Estimated by a model fitted to DFT

Formula & System & Method & Result \\
\hline
GaSb-I & nearest-neighbour pair of a single O atom replacing Sb and an interstitial C atom & ML-HSE06 & energy released by the reaction O_Sb(-1) + C_i(0) → O_Sb–C_i(-1) 1.53 eV \\
AlAs & Au interstitial carrying total charge +1, zinc-blende & ML-HSE06 & long-range migration barrier 0.45 eV \\